Machine-learning estimates, not calculations

Within ML-estimated HSE06, a defect pair of Te at the O position and Mo at the Zr position in m-ZrO$_{2}$ is found to have a binding energy (positive means attraction) for $\mathrm{Mo_{Zr}}^{0}$ + $\mathrm{Te_{O}}^{0}$ -> ($\mathrm{Mo_{Zr}}$-$\mathrm{Te_{O}}$)$^{0}$ of 0.63 eV.

Within ML-predicted HSE06, a defect pair of the Li interstitial and the Cu interstitial in 2H-WSe$_{2}$ is found to have a binding energy (positive means attraction) for E$_{F}$ = E$_{v}$ + E$_{g}$/2 of -0.31 eV.

Nb on Hf's site next to interstitial Li in HfO2 in Pca21 was studied in surrogate HSE06, where its binding energy (positive means attraction) for $\mathrm{Nb_{Hf}}^{1+}$ + $\mathrm{Li_{i}}^{1+}$ -> ($\mathrm{Nb_{Hf}}$-$\mathrm{Li_{i}}$)$^{2+}$ equals 0.07 eV.

Within estimated HSE06, Mg on Al's site next to N on Al's site in wurtzite AlN in P63mc is found to have a binding energy (positive means attraction) for n-type limit, E$_{F}$ = E$_{c}$ of -1.15 eV.

A defect pair of S at the O position and C at the Hf position in ordered Hf$_{0.5}$Zr$_{0.5}$O$_{2}$ in Pc (atomically ordered alloy) was studied in ML-HSE06, where its binding energy (positive means attraction) for $\mathrm{C_{Hf}}^{0}$ + $\mathrm{S_{O}}^{0}$ -> ($\mathrm{C_{Hf}}$-$\mathrm{S_{O}}$)$^{0}$ equals 2.48 eV.

Within surrogate HSE06, a defect pair of the O interstitial and Cd at the Ga position in GaP is found to have a binding energy (positive means attraction) for $\mathrm{Cd_{Ga}}^{1-}$ + $\mathrm{O_{i}}^{0}$ -> ($\mathrm{Cd_{Ga}}$-$\mathrm{O_{i}}$)$^{1-}$ of -0.04 eV.

Within ML-predicted HSE06, a defect pair of the Na interstitial and substitutional P in cubic diamond (C) is found to have a binding energy (positive means attraction) for $\mathrm{P_{C}}^{0}$ + $\mathrm{Na_{i}}^{1+}$ -> ($\mathrm{P_{C}}$-$\mathrm{Na_{i}}$)$^{1+}$ of 0.2 eV.

Within ML-HSE06, a defect pair of Sn at the Si position and Ga at the Si position in alpha-quartz SiO$_{2}$ is found to have a binding energy (positive means attraction) for $\mathrm{Ga_{Si}}^{1-}$ + $\mathrm{Sn_{Si}}^{0}$ -> ($\mathrm{Ga_{Si}}$-$\mathrm{Sn_{Si}}$)$^{1-}$ of -0.05 eV.

A defect pair of the N interstitial and Al at the C position in 4H-SiC in P6$_{3}$mc was studied in ML-HSE06, where its binding energy (positive means attraction) for $\mathrm{Al_{C}}^{1-}$ + $\mathrm{N_{i}}^{0}$ -> ($\mathrm{Al_{C}}$-$\mathrm{N_{i}}$)$^{1-}$ equals 0.35 eV.

A defect pair of Ta at the Zn position and Ba at the Zn position in ZnSe was studied in ML-predicted HSE06, where its binding energy (positive means attraction) for $\mathrm{Ba_{Zn}}^{0}$ + $\mathrm{Ta_{Zn}}^{1-}$ -> ($\mathrm{Ba_{Zn}}$-$\mathrm{Ta_{Zn}}$)$^{1-}$ equals 0.06 eV.

A defect pair of the Li interstitial and a Zn vacancy in ZnO was studied in ML-estimated HSE06, where its binding energy (positive means attraction) for neutral pair from neutral constituents equals 3.62 eV.

A defect pair of Mg at the Si position and F at the O position in zircon-type ZrSiO$_{4}$ was studied in surrogate HSE06, where its binding energy (positive means attraction) for $\mathrm{F_{O}}^{1+}$ + $\mathrm{Mg_{Si}}^{2-}$ -> ($\mathrm{F_{O}}$-$\mathrm{Mg_{Si}}$)$^{1-}$ equals 1.71 eV.

A defect pair of Ti at the Ga position and C at the Ga position in GaN was studied in surrogate HSE06, where its binding energy (positive means attraction) for $\mathrm{C_{Ga}}^{1+}$ + $\mathrm{Ti_{Ga}}^{0}$ -> ($\mathrm{C_{Ga}}$-$\mathrm{Ti_{Ga}}$)$^{1+}$ equals 0.43 eV.

Ga on Al's site next to interstitial Mn in θ-Al2O3 in C2/m was studied in ML-predicted HSE06, where its binding energy (positive means attraction) for E$_{F}$ = E$_{v}$ + E$_{g}$/2 equals 0.05 eV.

Within estimated HSE06, a defect pair of the Fe interstitial and the Cl interstitial in AlAs is found to have a binding energy (positive means attraction) for p-type limit, E$_{F}$ = E$_{v}$ of -0.11 eV.

Within ML-predicted HSE06, Si on B's site next to interstitial Li in cubic BAs in F-43m is found to have a binding energy (positive means attraction) for neutral pair from neutral constituents of 0.08 eV.

A defect pair of the H interstitial and C at the O position in α-quartz GeO$_{2}$ was studied in ML-estimated HSE06, where its binding energy (positive means attraction) for $\mathrm{C_{O}}^{1-}$ + $\mathrm{H_{i}}^{1+}$ -> ($\mathrm{C_{O}}$-$\mathrm{H_{i}}$)$^{0}$ equals 2.83 eV.

A defect pair of Be at the Ga position and As at the O position in β-Ga$_{2}$O$_{3}$ in C2/m was studied in ML-HSE06, where its binding energy (positive means attraction) for $\mathrm{As_{O}}^{1-}$ + $\mathrm{Be_{Ga}}^{1-}$ -> ($\mathrm{As_{O}}$-$\mathrm{Be_{Ga}}$)$^{2-}$ equals -0.31 eV.

Cu on Mo's site next to Li on Mo's site in 2H-MoS2 in P63/mmc was studied in ML-HSE06, where its binding energy (positive means attraction) for neutral pair from neutral constituents equals 1.31 eV.

Within ML-HSE06, P on Ge's site next to interstitial C in zinc-blende SiGe in F-43m (an ordered alloy) is found to have a binding energy (positive means attraction) for $\mathrm{P_{Ge}}^{1+}$ + $\mathrm{C_{i}}^{1-}$ -> ($\mathrm{P_{Ge}}$-$\mathrm{C_{i}}$)$^{0}$ of 0.94 eV.

Within surrogate HSE06, Zr on Ti's site next to interstitial Co in rutile TiO2 in P42/mnm is found to have a binding energy (positive means attraction) for $\mathrm{Zr_{Ti}}^{0}$ + $\mathrm{Co_{i}}^{1+}$ -> ($\mathrm{Zr_{Ti}}$-$\mathrm{Co_{i}}$)$^{1+}$ of 0 eV.

Within estimated HSE06, a defect pair of substitutional Zn and substitutional Zn in Ge is found to have a binding energy (positive means attraction) for $\mathrm{Zn_{Ge}}^{2-}$ + $\mathrm{Zn_{Ge}}^{2-}$ + h⁺ -> ($\mathrm{Zn_{Ge}}$-$\mathrm{Zn_{Ge}}$)$^{3-}$ of -0.75 eV.

Within ML-estimated HSE06, a defect pair of W at the In position and Ge at the Ga position in ZnGaInO$_{4}$ in P2/m (atomically ordered alloy) is found to have a binding energy (positive means attraction) for $\mathrm{Ge_{Ga}}^{1+}$ + $\mathrm{W_{In}}^{3+}$ -> ($\mathrm{Ge_{Ga}}$-$\mathrm{W_{In}}$)$^{4+}$ of -0.83 eV.

Within estimated HSE06, Te on As's site next to interstitial Na in zinc-blende GaAs in F-43m is found to have a binding energy (positive means attraction) for $\mathrm{Te_{As}}^{1+}$ + $\mathrm{Na_{i}}^{1+}$ + 2 e⁻ -> ($\mathrm{Te_{As}}$-$\mathrm{Na_{i}}$)$^{0}$ of -0.14 eV.